Estimates for ideal, clean interfaces

a film of orthorhombic Cu2GeTe3(010) on cubic BaSnO3(100) was studied in ML-predicted r²SCAN+rVV10 (remark: this method failed a lab check: work of separation), where its separation work equals 0.59 J/m^2.

a film of hexagonal Be(0001) on body-centered tetragonal In(101) was studied in ML-predicted r²SCAN+rVV10, where its separation work equals 1.38 J/m^2.